Estimated by a model fitted to DFT

ML-estimated r²SCAN+rVV10 gives a K3As(10-10)/Li2O(111) stack a work of separation of 0.18 J/m².